Surrogate-model predictions

surrogate HSE06 predicts that an extra, interstitial nickel atom beside oxygen substituting for silicon in silicon has a reaction energy gain for O_Si(-1) + Ni_i(0) → O_Si–Ni_i(-1) of 0.99 eV.
ML-HSE06 predicts that a carbon atom occupying a nitrogen site next to interstitial cobalt in wurtzite AlN has a binding energy (positive if they attract) (C_N(-1) + Co_i(0) → C_N–Co_i(-1)) of 0.5 eV.
surrogate HSE06 gives an extra, interstitial K atom beside a Cu atom at an interstitial site in α-quartz SiO2 a binding energy (positive if they attract) (between neutral defects) of 4.17 eV.
ML-estimated HSE06 gives an In_Zr substitution paired with a H_i interstitial in m-ZrO2 a binding energy, neutral complex from neutral partners of 4.88 eV.
ML-estimated HSE06 predicts that Te on O's site next to Ti on Hf's site in monoclinic HfO2 (space group P21/c) has an association energy for Te_O(0) + Ti_Hf(-2) → Te_O–Ti_Hf(-2) of 1 eV.
estimated HSE06 gives Na on Zn's site next to interstitial C in wurtzite ZnO (space group P63mc) a binding energy (attraction positive) for Na_Zn(-1) + C_i(+1) → Na_Zn–C_i(0) of 0.92 eV.
surrogate HSE06 predicts that the C_O-K_i complex in β-Ga2O3 has a defect-pair binding energy for C_O(-2) + K_i(+1) → C_O–K_i(-1) of 1.1 eV.
ML-predicted HSE06 gives B on the Si sublattice and substitutional Cu on the C site side by side in 4H-SiC (space group P63mc) a binding energy (positive if they attract) (B_Si(0) + Cu_C(+1) → B_Si–Cu_C(+1)) of 2.4 eV.